Values estimated by a neural network (not calculations).

AgCu2SbS4 (space group Pmn21), T = 300 K by ML-DFT (r2SCAN) => coherences' conductivity κ_C as a percentage of total lattice thermal conductivity 8
Y2AgHfN (space group R3m) by ML-DFT (r2SCAN) => dip reflectivity R_dip 40 %
La4GaN2 (space group Cmcm) by ML-DFT (r2SCAN) => E 89 GPa
CaAgGa (space group P-6m2) by ML-DFT (r2SCAN) => ε_2^inter(1 eV) 18